{"formula": "Hf-terminated HfB₂(0001) with an In(101) overlayer", "xc": "ML-r2SCAN+rVV10", "remark": "this method failed a lab check", "Young–Dupré contact angle [degrees]": 0}
{"formula": "Tl(0001) on CaO(110) (rock salt structure)", "xc": "ML-r2SCAN+rVV10", "remark": "this method failed a lab check", "Young–Dupré contact angle [degrees]": 12}
{"formula": "Mo(110) on In2O3(110) (bixbyite structure)", "xc": "ML-r2SCAN+rVV10", "remark": "this method failed a lab check", "Young–Dupré contact angle [degrees]": 103}
{"formula": "TiAl(101) on Li2O(110) (antifluorite structure)", "xc": "ML-r2SCAN+rVV10", "remark": "this method failed a lab check", "Young–Dupré contact angle [degrees]": 107}
{"formula": "Mo-terminated MoB₂(0001) with a W(110) overlayer", "xc": "ML-r2SCAN+rVV10", "remark": "this method failed a lab check", "Young–Dupré contact angle [degrees]": 56}
{"formula": "KTaO₃(110) with an Al₃Sc(111) overlayer", "xc": "ML-r2SCAN+rVV10", "remark": "this method failed a lab check", "Young–Dupré contact angle [degrees]": 104}
{"formula": "Mo₅Si₃(101) with a Mo(110) overlayer", "xc": "ML-r2SCAN+rVV10", "remark": "this method failed a lab check", "Young–Dupré contact angle [degrees]": 66}
{"formula": "KTaO₃(110) with an Ag(111) overlayer", "xc": "ML-r2SCAN+rVV10", "remark": "this method failed a lab check", "Young–Dupré contact angle [degrees]": 122}
{"formula": "Mo-terminated SrMoO₃(001) with a Ca(111) overlayer", "xc": "ML-r2SCAN+rVV10", "remark": "this method failed a lab check", "Young–Dupré contact angle [degrees]": 0}
{"formula": "SnO2-terminated BaSnO₃(001) with a Tl(0001) overlayer", "xc": "ML-r2SCAN+rVV10", "remark": "this method failed a lab check", "Young–Dupré contact angle [degrees]": 0}
{"formula": "SrO-terminated SrTiO₃(001) with a Ga(010) overlayer", "xc": "ML-r2SCAN+rVV10", "remark": "this method failed a lab check", "Young–Dupré contact angle [degrees]": 110}
{"formula": "B-terminated W₂B(001) with a Ta(110) overlayer", "xc": "ML-r2SCAN+rVV10", "remark": "this method failed a lab check", "Young–Dupré contact angle [degrees]": 21}